# ML estimates for possibly hypothetical materials (not calculations)

Ba₂LaSbO₆ (No. 148), vanadium replacing La
functional: ML-r2SCAN with HSE06 band edges
remark: further charges may be stable
E(0/-1) - E_VBM: 4.0 eV